Compound & Space group & System & Functional & Ionisation energy [eV] \\
\hline
SrZnAsF & P4/nmm & (100) surface, from the bulk band edges & ML-DFT-r2SCAN & 3.66 \\
Y2BiAlO6 & R-3 & (11-26) surface, from the bulk band edges & ML-r2SCAN+U & 5.27 \\